Estimated by a model fitted to DFT

Calculations on hexagonal Nb₂GaC(0001) covered by bcc W(100) with ML-r2SCAN+rVV10 yield a W_sep of 5.32 J/m2.

Calculations on Cmcm Hf3AlN(010) on C2/c Y2SiO5(20-1) with ML-r2SCAN+rVV10 (remark: this method failed a lab check: work of separation) yield a W_sep of 1.86 J/m2.

With ML-r2SCAN+rVV10, we obtain for orthorhombic ScSi(001) covered by cubic LaNi₂(111) a W_sep of 2.05 J/m2.

Calculations on fcc Ag(110) covered by fcc Ni(111) with ML-r2SCAN+rVV10 yield a W_sep of 2.48 J/m2.

Calculations on fcc Cu(100) covered by hexagonal YB₂(101̄0) with ML-r2SCAN+rVV10 yield a W_sep of 3.98 J/m2.

With ML-r2SCAN+rVV10, we obtain for rock-salt NaI(100) covered by L-Mg₂NF(001) a W_sep of 0.34 J/m2.

With ML-r2SCAN+rVV10, we obtain for CaCu5-type YCo₅(101̄0) covered by fcc Au(111) a W_sep of 2.95 J/m2.

With ML-r2SCAN+rVV10, we obtain for Pnnm Pd2B(110) on P42/mnm SnO2(100) (remark: this method failed a lab check: work of separation) a W_sep of 0.99 J/m2.

Calculations on ilmenite-type CaSnO₃(0001) covered by rhombohedral PdCoO₂(011̄5) with ML-r2SCAN+rVV10 (remark: this method failed a lab check: work of separation) yield a W_sep of 1.32 J/m2.

Calculations on rhombohedral Bi₂GeTe₄(0001) covered by tetragonal CuAl₂(101) with ML-r2SCAN+rVV10 (remark: this method failed a lab check: work of separation) yield a W_sep of 0.61 J/m2.

Calculations on Pd(111) deposited on LaGaO₃(100) with ML-r2SCAN+rVV10 (remark: this method failed a lab check: a work of adhesion's change between two substrates) yield a W_sep of 1.42 J/m2.

With ML-r2SCAN+rVV10, we obtain for cubic Mo₃Si(100) covered by L12 ScRh₃(100) a W_sep of 5.4 J/m2.

Calculations on R-3m LiPb(10-11) on Pm-3m LaB6(111) with ML-r2SCAN+rVV10 yield a W_sep of 1.23 J/m2.

Calculations on P4/mmm TiAl(101) on Cmcm Y3Ge4(001) with ML-r2SCAN+rVV10 yield a W_sep of 2.4 J/m2.

Calculations on cubic CaSe(100) covered by cubic PdCu₃(100) with ML-r2SCAN+rVV10 (remark: this method failed a lab check: work of separation) yield a W_sep of 1.21 J/m2.

With ML-r2SCAN+rVV10, we obtain for orthorhombic BaZnF₄(010) covered by δ-NbN(100) (remark: this method failed a lab check: work of separation) a W_sep of 0.67 J/m2.

Calculations on Pd(111) deposited on KCl(001) with ML-r2SCAN+rVV10 (remark: this method failed a lab check: a work of adhesion's change between two substrates) yield a W_sep of 0.53 J/m2.

With ML-r2SCAN+rVV10, we obtain for rhombohedral RbNdSe₂(101̄4) covered by antiperovskite Na₃OCl(110) a W_sep of 0.72 J/m2.

Calculations on Au(001) deposited on tetragonal zirconia-structured HfO₂(001) with ML-r2SCAN+rVV10 (remark: this method failed a lab check: a work of adhesion's change between two substrates) yield a W_sep of 0.66 J/m2.

Calculations on cubic PbS(111) covered by 1T-PtTe₂(0001) with ML-r2SCAN+rVV10 (remark: this method failed a lab check: work of separation) yield a W_sep of 0.38 J/m2.

With ML-r2SCAN+rVV10, we obtain for cubic TiC(100) covered by rhombohedral HgIn(011̄2) a W_sep of 1.42 J/m2.

With ML-r2SCAN+rVV10, we obtain for cubic CsF(100) covered by cubic BaF₂(110) a W_sep of 0.53 J/m2.

Calculations on Pmmn RuB2(100) on P63mc GaN(0001)A with ML-r2SCAN+rVV10 (remark: this method failed a lab check: work of separation) yield a W_sep of 2.97 J/m2.

Calculations on tetragonal PbTiO₃(100) covered by cubic GeTe(110) with ML-r2SCAN+rVV10 yield a W_sep of 0.6 J/m2.